Neither calculated nor measured, every value below is a machine-learned model's estimate of what the named method would find. Some random noise has been added.

Entry for the Zn-on-Si substitution at an interface site in the HfIr3/SiGe(110) stack (remark: an idealized interface): estimated r2SCAN best-site segregation energy (interface minus semiconductor interior) = -0.6 eV.
The estimated HSE06 number for the neutral-pair binding energy (positive when the pair is more stable than its separate neutral parts) of Te on the S sublattice and an extra Zn atom on the monolayer side by side in monolayer WS2 is about 0.6 eV.
For the Cr_i defect bound to a vacancy decorated with three Mg on adjacent substitutional sites in silicon, the estimated HSE06 interstitial detachment energy (cost of moving the added interstitial far from the cluster, all species neutral) is about 1.7 eV.
The work of adhesion (energy per area to part the interface into relaxed surfaces, leaving the impurity where the energy is lower) for Rh(111) on MgF2(101) (rutile structure) with F at 9.8 atoms per nm² trapped beneath the film (remark: not checked against measurements), according to estimated r2SCAN, is 0.5 J/m2.
Result for the nearest-neighbour configuration of an empty Ce lattice site and P at a site normally held by O in fluorite CeO2, estimated HSE06 level, defect binding energy (pair and separate parts all uncharged, positive means bound): 6.07 eV.
The estimated HSE06 value of the defect-pair binding energy for SiGe containing interstitial Ni and Ni substituting for Si as nearest neighbours (remark: all defects neutral) is 1.7 eV.
For Al occupying one Ga site immediately neighbouring Cl at a site normally held by N in GaN (P63mc) (remark: all defects neutral), the estimated HSE06 pair binding energy is 1.43 eV.
The estimated HSE06 value of the defect-pair binding energy for Bi on the Ge sublattice paired with B substituting for Ge at nearest-neighbour distance in Ge (Fd-3m) (remark: all defects neutral) is 1.1 eV.
For the binding energy (drop in energy from two distant neutral defects to one neutral pair) for Cu substituting for Si directly beside an interstitial Ni atom in SiGe, the estimated HSE06 value is 1.92 eV.
Estimated HSE06 predicts the defect-pair binding energy for the V_Sb defect and the Te-on-Sb substitution on neighbouring sites in GaSb (remark: all defects neutral) to be 1.7 eV.
Estimated HSE06 | an interstitial Zr atom bound to the vacancy-centred Mg3V cluster in germanium | interstitial detachment energy (cost of moving the added interstitial far from the cluster, all species neutral) | about 2.7 eV
Entry for In(101) on cubic perovskite-type SrMoO3(110) with O at a coverage of 0.67 ML between them (remark: not checked against measurements): estimated r2SCAN relaxed separation work = about 1.4 J/m2.
If you need the defect-defect binding energy for the Ga vacancy paired with the Cl-on-As substitution at nearest-neighbour distance in In0.5Ga0.5As, with In and Ga in alternate (001) planes (the real alloy is mostly random) (remark: all defects neutral), estimated HSE06 gives 2.4 eV.
Modelling Pt at a site normally held by Si with the Al interstitial as its nearest neighbour in SiGe, ordered as zinc blende (the real alloy is random) (remark: all defects neutral) with estimated HSE06, one finds that the binding energy is 2.53 eV.
Note on an interstitial Cu atom placed at the V (bcc)-on-Ge(001) interface (remark: an idealized interface): minimum segregation energy (interface minus semiconductor interior, at the most favourable site) with estimated r2SCAN is -1.98 eV.
If you need the interstitial trapping energy (energy before capture minus energy after, neutral charge states throughout) for an extra Hf atom between lattice sites bound to the vacancy-dopant cluster In3V in silicon, estimated HSE06 gives 1.8 eV.
